# Output of a DFT surrogate for possibly hypothetical materials (not simulated directly)

Ba2 Cu1 Ir1 O6 in I4/m; ML-DFT-HSE06; ε<sub>inf</sub>: 6.37
As3 B1 Cd3 in P6<sub>3</sub>/mmc; ML-DFT-HSE06; ε<sub>inf</sub>: 10.5
In1 Na1 S2 in R-3m; ML-DFT-r2SCAN; ε<sub>inf</sub>: 5.39
RaAl2O4 in P63; ML-DFT-r2SCAN; ε<sub>inf</sub>: 2.92
K2Na4Be3S6 in P1; ML-DFT-r2SCAN; high-frequency dielectric constant ε<sub>∞</sub> (r2SCAN): 3.47
Br1 Sb1 Se1 in Cmce; ML-DFT-r2SCAN; high-frequency dielectric constant ε<sub>∞</sub> (r2SCAN): 8.4
Br1 Na1 O3 in Cmmm; ML-HSE06, on the structure from r²SCAN; electronic contribution to the relative permittivity at the HSE06 level: 2.59
B8 Cd1 O14 Sr1 in Pm; ML-DFT-r2SCAN; ε<sub>inf</sub>: 2.82
Zn3Hf4(CrO4)6 in P-1; ML-DFT-HSE06; ε<sub>inf</sub>: 5.38
O7 Pd2 Sc2 in Fd-3m; ML-DFT-r2SCAN; high-frequency dielectric constant ε<sub>∞</sub> (r2SCAN): 8.2
Ca3 Cd1 Se4 in P-43m; ML-DFT-HSE06; ε<sub>inf</sub>: 3.97
As2 Hg1 Sr2 in Cmc2<sub>1</sub>; ML-DFT-HSE06; ε<sub>inf</sub>: 10.1